These calculated values have been blurred a little, so none is exact

compound & system & method & binding energy of the neutral pair [eV] \\
\hline
wurtzite AlN & Ga_Al-Ti_Al pair & approximate HSE06 & -0.28 \\